Estimated by a model fitted to DFT

surrogate r2SCAN+rVV10 gives Bi3Se4 (0001)/Ba3SnO (111) a work of separation of 1.59 J/m². surrogate r2SCAN+rVV10 predicts that Fe (110) on a NiSi (111) substrate (remark: this method has passed no lab check, and failed one on pairs that react) has a work of separation of 4.07 J/m². surrogate r2SCAN+rVV10 predicts that Ir (111) on a corundum-type In2O3 (11−20) substrate (remark: this method failed a lab check: a work of adhesion's change between two substrates) has a work of separation of 1.69 J/m². surrogate r2SCAN+rVV10 gives Fd-3m MgCu2(100) on P-421m AgYTe2(001) (remark: this method failed a lab check: work of separation) a work of separation of 1.07 J/m². surrogate r2SCAN+rVV10 gives I4/mcm Fe2B(211) on Pnma TiSi(110) a work of separation of 3.38 J/m². surrogate r2SCAN+rVV10 gives SrMg (100)/Ba3V2O8 (0001) (remark: this method failed a lab check: work of separation) a work of separation of 0.83 J/m². surrogate r2SCAN+rVV10 predicts that P213 PdGa(100) on F-43m BN(100) (remark: this method failed a lab check: work of separation) has a work of separation of 2.38 J/m². surrogate r2SCAN+rVV10 gives Ta2N (11-2-1)/ZrS (001) a work of separation of 1.82 J/m². surrogate r2SCAN+rVV10 gives TiIr3 (100)/Zr (10-10) a work of separation of 5.85 J/m². surrogate r2SCAN+rVV10 gives I4/mmm Gd2BiO2(001) on P-6m2 WC(10-11) a work of separation of 3.38 J/m². surrogate r2SCAN+rVV10 predicts that NiAl (110) on a La-terminated La2SiO5 (010) substrate (remark: this method failed a lab check: a work of adhesion's change between two substrates) has a work of separation of 1.51 J/m². surrogate r2SCAN+rVV10 predicts that IrSi (011)/YbHg (110) has a work of separation of 2.58 J/m². surrogate r2SCAN+rVV10 predicts that TiGa3 (112)/Pb (100) has a work of separation of 1.26 J/m². surrogate r2SCAN+rVV10 predicts that Pnma LaAsTe(101) on Fm-3m CsF(100) has a work of separation of 0.61 J/m². surrogate r2SCAN+rVV10 predicts that Fe2B (001)/NiGe (001) has a work of separation of 3.42 J/m². surrogate r2SCAN+rVV10 predicts that W (110) on a C54-type TiSi2 (111) substrate (remark: this method has passed no lab check, and failed one on pairs that react) has a work of separation of 4.09 J/m². surrogate r2SCAN+rVV10 predicts that MnSe (100)/NaTmS2 (10-14) has a work of separation of 1.18 J/m². surrogate r2SCAN+rVV10 predicts that P63/mmc Ho(10-10) on Pm-3m SrTiO3(100) (remark: this method failed a lab check: work of separation) has a work of separation of 2.7 J/m². surrogate r2SCAN+rVV10 predicts that La2BiO2 (103)/AgI (110) (remark: this method failed a lab check: work of separation) has a work of separation of 0.63 J/m². surrogate r2SCAN+rVV10 predicts that Pm-3m YPt3(100) on Im-3m V(100) has a work of separation of 6.53 J/m². surrogate r2SCAN+rVV10 predicts that HfB2 (10-11)/SrMg2As2 (0001) (remark: this method failed a lab check: work of separation) has a work of separation of 1.48 J/m². surrogate r2SCAN+rVV10 gives Ir4Si5 (001)/fcc Co (100) a work of separation of 4.08 J/m². surrogate r2SCAN+rVV10 predicts that PdHg (110)/CrB (021) has a work of separation of 3.07 J/m². surrogate r2SCAN+rVV10 gives NdPt2 (111)/Cu3Au (111) a work of separation of 3.01 J/m². surrogate r2SCAN+rVV10 gives CuSbS2 (001)/BaMoO4 (001) a work of separation of 0.36 J/m². surrogate r2SCAN+rVV10 predicts that NaLuS2 (0001)/GdNbO4 (22-1) has a work of separation of 0.6 J/m². surrogate r2SCAN+rVV10 gives Tl (0001) on a C-terminated W2C (110) substrate (remark: this method has passed no lab check, and failed one on pairs that react) a work of separation of 1.52 J/m². surrogate r2SCAN+rVV10 gives Cu3Au (110)/Nb3Sn (110) a work of separation of 4 J/m². surrogate r2SCAN+rVV10 predicts that TiGe2 (010)/Li (110) has a work of separation of 1.64 J/m². surrogate r2SCAN+rVV10 predicts that Zr5Al3C (0001)/Nb (110) has a work of separation of 3.85 J/m². surrogate r2SCAN+rVV10 gives Pnma PtSi(101) on R-3m KDyS2(0001) (remark: this method failed a lab check: work of separation) a work of separation of 0.41 J/m². surrogate r2SCAN+rVV10 gives MgF2 (101)/Mg2Sn (111) a work of separation of 0.56 J/m².